Properties predicted by machine learning

Compound & Symmetry & Case & Method & Remark & Result \\
\hline
Ca8Mg8PdO4(LuO4)7F8 & C2 & (111) surface & ML-DFT-r2SCAN & - & ionisation energy 5.49 eV \\
Ti3MoZn & Cmcm & - & ML-DFT-r2SCAN & - & bulk modulus B$_{0}$ 138 GPa \\
interface of InGaP (18.75% In) with ZnMgTe (31.25% Zn) on ZnTe(110) & - & - & ML-HSE06 with spin–orbit coupling & this method failed a lab check & electron barrier from the first layer into the second layer 1.44 eV \\
TaNi$_{3}$(010) (Pmmn)/LiI(111) (Fm$\bar{3}$m) & - & - & ML-r2SCAN+rVV10 with HSE06 band edges & this method failed a lab check & n-type SBH 2.15 eV \\
MoW$_{6}$V & Cmmm & - & ML-DFT-r2SCAN & - & modulus of rigidity 144 GPa \\
(11$\bar{2}$0) Sn$_{3}$Mg$_{5}$BaAs$_{5}$P$_{3}$ surface & P3m1 & - & ML-r2SCAN+rVV10 & - & ionisation energy 4.69 eV \\
SnAg$_{2}$TeO$_{6}$ & C2/m & - & ML-DFT-HSE06 & - & predicted energy gap 1.61 eV \\
Na3Li2Ta2Nb3O15 & P-4m2 & (112) surface & ML-r2SCAN+rVV10 & - & ionisation energy 6.16 eV \\
ZnMnTe$_{2}$ & P$\bar{4}$m2 & - & ML-r2SCAN and r2SCAN+rVV10 & - & electronic part of the relative permittivity (ε$_{el}$) 7.22 \\
Na2ZrN2 & P-31m & - & ML-DFT-PBEsol & - & bulk modulus B$_{0}$ 63 GPa \\
LaTa$_{7}$O$_{19}$ (lanthanum heptatantalate) & P$\bar{6}$c2 & - & ML-DFT-r2SCAN & - & average LTC at 300 K excluding isotope scattering, from r2SCAN Boltzmann transport calculations 2.06 W/(m·K) \\
Os(0001)/matlockite-type BiOCl(001) interface & - & - & ML-r2SCAN+rVV10 with HSE06 band edges & - & n-type SBH 0.08 eV \\
PdGa on Si(111), with segregated As & - & - & ML-DFT-r2SCAN & - & interfacial energy γ 0.61 J/m² \\
amorphous Ga64P20Zr16 oxide & - & - & ML-DFT-r2SCAN & a learned potential made the glass & zero-frequency dielectric constant 10.4 \\
non-crystalline Ga$_{0.76}$Si$_{0.24}$O$_{1.62}$ & - & - & ML-DFT-r2SCAN & a learned potential made the glass & zero-frequency dielectric constant 9.0 \\
CdTe(110) (F$\bar{4}$3m) on a Li$_{3}$P(0001) (P6$_{3}$/mmc) substrate & - & - & ML-r2SCAN+rVV10 with HSE06 band edges & - & hole barrier from the film into the substrate -0.53 eV \\
(01$\bar{2}$) ReZn$_{3}$Te$_{3}$Se$_{2}$ surface & P$\bar{1}$ & from the bulk band edges & ML-r2SCAN+rVV10 & - & ionisation energy 5.07 eV \\
non-crystalline aluminum hafnium oxynitride (Al$_{0.63}$Hf$_{0.37}$O$_{0.74}$N$_{0.63}$) & - & - & ML-r2SCAN+rVV10 & a learned potential made the glass & density ρ 6.16 g/cm³ \\
(131) Sn$_{2}$Au$_{3}$Pd$_{4}$ surface & C2/m & - & ML-DFT-r2SCAN & - & surface energy 0.97 J/m² \\
SnAu$_{2}$CdS$_{4}$ & C2/m & - & ML-DFT-r2SCAN & - & bulk modulus B$_{0}$ 56 GPa \\
C$_{4}$H$_{14}$F$_{5}$N$_{2}$Sc & Ibam & - & ML-r2SCAN+rVV10 & - & bulk modulus B$_{0}$ 31.6 GPa \\
(001) BiAuCa$_{2}$ surface & P4/mmm & - & an ML model of the study of adsorption in HSE06+D4 (starting from r2SCAN+rVV10's structures) & - & E$_{ads}$ of CO (HSE06+D4) -0.87 eV \\
CsSnBrCl2 & I4/mcm & - & ML-r2SCAN+rVV10 & - & m$_{e}$* 0.241 m_0 \\
interface of GaAsP (81.25% P) with AlGaAs (43.75% Al) on In$_{0.0625}$Al$_{0.8125}$Ga$_{0.125}$As$_{0.9375}$Sb$_{0.0625}$(001) & - & - & ML-HSE06 with spin–orbit coupling & this method failed a lab check & electron barrier from the first layer into the second layer 0.29 eV \\